# Predictions of a model fitted to DFT (not simulated directly)

compound; space group; functional; normalized volume derivative of the magnetic moment, (V/M)(dM/dV)
monoclinic Mn₂Sc₂S₅; P2/m; ML-DFT-r2SCAN; 0.16